Rough figures, taken from calculations and perturbed at random.

In the case of La on Hf's site in HfZrO4 (Pc, an ordered alloy), the (0/1-) acceptor level below the conduction band from approximate hybrid DFT (HSE06) is 4.35 eV.
Turning to Cl as an interstitial at the interface of In0.25Ga0.75N on GaN(0001) (2.85×10¹⁴ per cm²), the approximate hybrid DFT (HSE06) partition energy in In0.25Ga0.75N relative to GaN amounts to about -0.81 eV.
Result for F replacing N next to C replacing Ga (F_N–C_Ga) in wurtzite gallium nitride, approximate DFT (r2SCAN) level, ΔE relative to the closest pair (lowest found, q = +3, d = 3.74 Å): 1.8 eV.
Question: For manganese substituted for gallium or indium at the interface between In0.5Ga0.5As and the InP(001) substrate (1.43×10¹⁴ per cm²), what is the segregation energy from bulk InP in approximate DFT (r2SCAN)? Answer: -0.1 eV.
Approximate hybrid DFT (HSE06) puts the association energy (positive if bound) for neutral pair from neutral constituents for a B-site vacancy next to C replacing N (V_B–C_N) in c-boron nitride (remark: C_N–v_B can rearrange into a lower defect) at about 2.17 eV.
Turning to C on Al's site in alpha-Al2O3 (R-3c), the approximate hybrid DFT (HSE06) metastable (1-/2-) double acceptor level below the conduction band amounts to about 2.6 eV.
For Li as an interstitial at the interface of GaAs on Ge(110) (1.46×10¹⁴ per cm²), the segregation energy from bulk GaAs at the approximate DFT (r2SCAN) level of theory is about -0.12 eV.
Approximate r2SCAN+rVV10 with HSE06 band edges | P4/nmm PrSF(001) on Pa-3 PtP2(100) (remark: 4f levels left out) | valence band discontinuity ΔE_v (positive if higher in PrSF) | about -1.31 eV
For the energy of segregation from the germanium interior to the interface of substitutional Be on the Ge site at the GaAs/Ge(001) interface (0.78×10¹⁴ per cm²), approximate DFT (r2SCAN) yields about -0.61 eV.
